Machine-learning estimates, not calculations

Q: What does estimated r2SCAN+rVV10 give for Cu(100) on top of FeB(110)?
A: The W_sep is 3 J m⁻².

Task: estimate the estimated r2SCAN+rVV10 result for NbB2(11-20) on top of Mo5Ge3(101).
Answer: W_sep 4 J m⁻²

Q: What does estimated r2SCAN+rVV10 give for monoclinic MoO2(10-1) on top of AlN(0001)B (remark: this method failed a lab check: work of separation)?
A: The W_sep is 1.94 J m⁻².

Task: estimate the estimated r2SCAN+rVV10 result for Fm-3m HfN(100) on Fm-3m CoSi2(110).
Answer: W_sep 2.76 J m⁻²

Task: estimate the estimated r2SCAN+rVV10 result for CuMnAs(100) on top of CuGaS2(101) (remark: this method failed a lab check: work of separation).
Answer: W_sep 1.13 J m⁻²

Task: estimate the estimated r2SCAN+rVV10 result for Al(111) on top of InF3(10-14) (remark: this method failed a lab check: work of separation).
Answer: W_sep 1.58 J m⁻²

Q: What does estimated r2SCAN+rVV10 give for Ca(100) on top of SrO2(001) (remark: this method failed a lab check: work of separation)?
A: The W_sep is 5.99 J m⁻².

Task: estimate the estimated r2SCAN+rVV10 result for Pm-3m YAg(110) on Fddd TiGe2(010).
Answer: W_sep 2.13 J m⁻²

Task: estimate the estimated r2SCAN+rVV10 result for LaCuO3(01-12) on top of SrMoO4(001) (remark: this method failed a lab check: work of separation).
Answer: W_sep 1.09 J m⁻²

Task: estimate the estimated r2SCAN+rVV10 result for Th3P4(110) on top of RbO(001).
Answer: W_sep 0.31 J m⁻²

Q: What does estimated r2SCAN+rVV10 give for Pd(001) on CdF2(110) (fluorite structure) (remark: this method failed a lab check: a work of adhesion's change between two substrates)?
A: The W_sep is 1.19 J m⁻².

Q: What does estimated r2SCAN+rVV10 give for P63/mmc SrAgP(10-10) on Pa-3 PtAs2(100)?
A: The W_sep is 1.02 J m⁻².

Q: What does estimated r2SCAN+rVV10 give for cubic TaN(100) on top of CuFeO2(01-12) (remark: this method failed a lab check: work of separation)?
A: The W_sep is 2.03 J m⁻².

Task: estimate the estimated r2SCAN+rVV10 result for TiAl(001) on top of KBr(110) (remark: this method failed a lab check: work of separation).
Answer: W_sep 0.51 J m⁻²

Task: estimate the estimated r2SCAN+rVV10 result for Ra(110) on top of Tc(0001).
Answer: W_sep 2.07 J m⁻²

Q: What does estimated r2SCAN+rVV10 give for P63/mmc Re(0001) on I4mm BaSrTi2O6(110) [perovskite (100)] (remark: this method failed a lab check: work of separation)?
A: The W_sep is 1.74 J m⁻².